Crystal & Symmetry & Theory & Opaque-surface solar absorptance α$_{sol}$ [%] \\
\hline
NbVIn$_{2}$ & No. 225 & ML-DFT-r2SCAN & 46.0 \\
Ba$_{2}$NbTaAs$_{4}$ & No. 10 & ML-DFT-r2SCAN & 57.3 \\
YPt9Au2 & P4/mmm & ML-DFT-r2SCAN & 29.2 \\
Ca$_{8}$Pd$_{2}$Mg$_{3}$ & No. 65 & ML-DFT-r2SCAN & 26.9 \\